{"formula": "a-Si0.69Mg0.31O1.188N0.335", "xc": "ML-r²SCAN", "remark": "a learned potential made the glass", "formation energy E_f [eV per atom]": -2.5}
{"formula": "amorphous Si42Ga16Te37Sb5", "xc": "ML-r2SCAN+D3", "remark": "a learned potential made the glass", "formation energy E_f [eV per atom]": -0.1}
{"formula": "O6Sc3Tm", "sg": "No. 62", "xc": "ML-r²SCAN", "effective mass of a hole (m*h) [m0]": 2.4}
{"formula": "amorphous Ge13Sb7As3Si77", "xc": "ML-r2SCAN+rVV10", "remark": "a learned potential made the glass", "volumetric mass density [g/cm³]": 3.9}